# Surrogate-model predictions for real and hypothetical materials (not calculations)

[ML-r2SCAN] fcc Rh, dilute-limit V incorporation: dissolution energy from the elemental solute = -1.73 eV
[ML-r2SCAN+rVV10] monoclinic W₃SbSe₅ (No. 6), (101̄) face: E_surf = 0.49 J/m^2
[ML-r2SCAN] orthorhombic Bi₃Pd₂₀Se₅N₂ (No. 74): predicted Eg = 0.00 eV
[ML-r2SCAN+rVV10] NiHfF7 (P21): electron band mass = 5.5 mₑ
[ML-r2SCAN] InHf2N2 (P4/nmm): E_f = -1.42 eV atom⁻¹
[ML-RPBE] hexagonal Ba₂In₃Ag₄ intermetallic (No. 187), (101̄1) face: Ead of H using RPBE = -0.04 eV
[ML-r2SCAN+rVV10] Bi₂Se₃ (0001)/Zn₂SnO₄ (100) [spinel (110)] stack (remark: this method failed a lab check): ideal work of separation = 0.52 J/m^2
[ML-r2SCAN with HSE06 band edges] Ti2Ni2AlBi (I-42d), O on Bi's site, in the growth that favours it most (remark: further charges may be stable): ΔHf (EF = E_VBM + Eg/2) = 5.63 eV